Hf3Co3SiGe2 [Pnma] by ML-r²SCAN → plasma frequency 1.9 eV
InIr electrode on a-ZrO2 by ML-r²SCAN (remark: a learned potential made the glass) → unrelaxed work of separation 0.8 J/m²
BaTiO3/PbTiO3 heterojunction, strained to AgNbO3 (001) by an ML model of a dielectric-dependent hybrid + SOC (remark: this method failed a lab check) → hole barrier from the first layer into the second -0.9 eV
As(0001) (R-3m) with a NiSb2(010) (Pnnm) overlayer by ML-r2SCAN+rVV10 (remark: this method failed a lab check) → work of separation 0.5 J/m²